| compound | functional | remark | Young's modulus [GPa] |
|---|---|---|---|
| amorphous Nb$_{0.96}$Ge$_{0.04}$O$_{1.835}$N$_{0.43}$ | ML-r2SCAN+rVV10 | a learned potential made the glass | 92 |
| amorphous 67.5ZnO-17.9In$_2$O$_3$-14.6Al$_2$O$_3$ (mol%) | ML-r2SCAN+rVV10 | a learned potential made the glass | 103 |
| amorphous B40Zr23Y20Lu17 oxide | ML-r2SCAN+rVV10 | a learned potential made the glass | 99 |
| amorphous C54Si25H21 at 2.495 g/cm³ | ML-r2SCAN+rVV10 | a learned potential made the glass | 215 |
| amorphous 48.1Ga$_2$O$_3$-51.9SnO$_2$ (mol%) | ML-r2SCAN+rVV10 | a learned potential made the glass | 129 |
| amorphous 66TeO$_2$-24TiO$_2$-10SiO$_2$ (mol%) | ML-r2SCAN+rVV10 | a learned potential made the glass | 54 |
| amorphous Ba$_{48}$Nb$_{52}$ (2.281 g/cm3) | ML-r2SCAN+rVV10 | a learned potential made the glass | 28.9 |
| amorphous Lu64Zn36 oxide | ML-r2SCAN+rVV10 | a learned potential made the glass | 106 |
| amorphous 49.7SiO$_2$-19.6In$_2$O$_3$-11.1Ga$_2$O$_3$-19.6GeO$_2$ (mol%) | ML-r2SCAN+rVV10 | a learned potential made the glass | 79 |
| amorphous Co$_{58}$B$_{31}$Ti$_{11}$ | ML-r²SCAN | a learned potential made the glass; the modulus is about 15% above a fully relaxed glass's | 209 |
| amorphous Hf oxynitride with 85% N | ML-r2SCAN+rVV10 | a learned potential made the glass | 176 |
| amorphous Si$_8$Sb$_{92}$ | ML-r2SCAN+rVV10 | a learned potential made the glass | 31.5 |
| amorphous Co70Ti24Ta6 | ML-r²SCAN | a learned potential made the glass; the modulus is about 15% above a fully relaxed glass's | 149 |
| amorphous 39.9Al$_2$O$_3$-60.1BaO (mol%) | ML-r2SCAN+rVV10 | a learned potential made the glass | 65 |
| amorphous Y$_{43}$La$_{42}$N$_8$Ta$_7$ | ML-r²SCAN | a learned potential made the glass; the modulus is about 15% above a fully relaxed glass's | 35.7 |
| amorphous Co$_{72}$B$_{17}$Si$_{11}$ | ML-r²SCAN | a learned potential made the glass; the modulus is about 15% above a fully relaxed glass's | 182 |